Values estimated by a neural network for known or invented materials (not simulated directly)

crystal	symmetry	method	electronic dielectric permittivity ε_el (r2SCAN meta-GGA)
NaBaAgSiO4	P-42c	ML-r2SCAN	3.39